Values estimated by a neural network for possibly hypothetical materials (not simulated directly):

Compound & Functional & Remark & Electron Schottky barrier [eV] \\
\hline
cubic Al(100) contact on tetragonal PdSe(100) & ML-r2SCAN+rVV10 with HSE06 band edges & this method failed a lab check & 0.1 \\
P63/mmc Zr(0001) on Fm-3m PbS(111) & ML-r2SCAN+rVV10 with HSE06 band edges & this method failed a lab check & -0.2 \\
orthorhombic NiB(010) contact on tetragonal SnO₂(110) & ML-r2SCAN+rVV10 with HSE06 band edges & this method failed a lab check & -0.1 \\
cubic Ir(111) contact on hexagonal CuScO₂(101̄0) & ML-r2SCAN+rVV10 with HSE06 band edges & this method failed a lab check & 2.3 \\